BaSr₂BeO₄ in No. 121 by ML-r2SCAN meta-GGA => electronic permittivity by r2SCAN 3.68
BaYAgTe3 in Cmcm, Ce on Ba's site by ML-r2SCAN+rVV10 with HSE06 band edges (remark: further charges may be stable) => transition level above valence band (+1/0) 1.07 eV
a-CoHfB (atomic ratio Co:Hf:B = 75:21:4) by ML-r2SCAN meta-GGA (remark: a learned potential made the glass; the modulus is about 15% above a fully relaxed glass's) => Young's modulus 143 GPa
LuTaO₄ (lutetium orthotantalate) in No. 15, Lu antisite on the Ta site, in the growth that favours it most by ML-r2SCAN with HSE06 band edges (remark: further charges may be stable) => formation energy with Fermi level in mid gap 0.06 eV
U3Co4P4 in Immm by ML-r2SCAN meta-GGA => estimated band gap 0.00 eV
Pm-3m RbCaF3(100) on I-4 InPS4(100) by ML-r2SCAN+rVV10 with HSE06 band edges => valence offset (film less substrate) -1.05 eV
melt-quenched amorphous SiC:H (33 at.% Si, 53 at.% C and 14 at.% H, 2.476 g/cc) by ML-r2SCAN+rVV10 (remark: a learned potential made the glass) => Young's modulus 220 GPa
YPt₂(111) [Fd3̄m] on AlP(110) [F4̄3m] by ML-r2SCAN+rVV10 (remark: this method failed a lab check) => work of separation 2.33 J/m²
Ag2RhTaS4 in P-42m by ML-HSE06 hybrid DFT => electronic permittivity 5.14
TiCo₆Ga₅ in No. 65 by ML-r2SCAN, quasi-harmonic to first order => mean linear thermal expansion at 300 K by r2SCAN 11.5 10⁻⁶/K
O-terminated delafossite-structured PdCoO₂(0001) covered by Ni(111) by ML-r2SCAN+rVV10 (remark: this method failed a lab check) => work of separation 3.36 J/m²
InGaAs (In fraction 0.125)/SiGe (Ge fraction 0.75) heterostructure, strained to GaAs (110) by ML-HSE06+SOC (remark: this method failed a lab check) => hole barrier from the first layer into the second -0.33 eV